Machine-learning estimates, not calculations

Calculations on A15 Nb₃Au(110)/MgCu2-type ZrW₂(110) with ML-r2SCAN+rVV10 yield a work of separation per unit area of 6.05 J m-2. Calculations on rhombohedral RbTbS₂(101̄4)/β-BaCu₄S₃(011) with ML-r2SCAN+rVV10 yield a work of separation per unit area of 0.8 J m-2. Calculations on cubic Cu₃Au(110)/rhombohedral BaSnF₆(101̄0) with ML-r2SCAN+rVV10 (remark: this method failed a lab check: work of separation) yield a work of separation per unit area of 0.42 J m-2. Calculations on WC-type ZrTe(101̄1)/trigonal ZrSe₂(0001) with ML-r2SCAN+rVV10 (remark: this method failed a lab check: work of separation) yield a work of separation per unit area of 1.35 J m-2. Calculations on hexagonal ZrB₂(101̄1)/rhombohedral ScBO₃(101̄4) with ML-r2SCAN+rVV10 (remark: this method failed a lab check: work of separation) yield a work of separation per unit area of 1.21 J m-2. With ML-r2SCAN+rVV10, we obtain for stannite-type Ag₂ZnSnS₄(001)/cubic GaSb(100) a work of separation per unit area of 0.75 J m-2. With ML-r2SCAN+rVV10, we obtain for cubic CeO₂(110)/orthorhombic perovskite GdGaO₃(100) a work of separation per unit area of 1.87 J m-2. With ML-r2SCAN+rVV10, we obtain for Ca(111) on NaTaO3(001) (orthorhombic perovskite structure) (remark: this method failed a lab check: a work of adhesion's change between two substrates) an interface separation energy of 1.61 J m-2. Calculations on rhombohedral Pd₂₀Te₇(011̄2)/PbFCl-type LaSF(101) with ML-r2SCAN+rVV10 (remark: this method failed a lab check: work of separation) yield a work of separation per unit area of 1.07 J m-2. Calculations on tetragonal Mo₂B(211)/cubic NaBr(100) with ML-r2SCAN+rVV10 (remark: this method failed a lab check: work of separation) yield a work of separation per unit area of 0.67 J m-2. With ML-r2SCAN+rVV10, we obtain for body-centered cubic V(110)/tetragonal GeO₂(100) (remark: this method failed a lab check: work of separation) a work of separation per unit area of 4.77 J m-2. With ML-r2SCAN+rVV10, we obtain for cubic Ir(110)/γ-Ca₂GeO₄(010) (remark: this method failed a lab check: work of separation) a work of separation per unit area of 1.37 J m-2.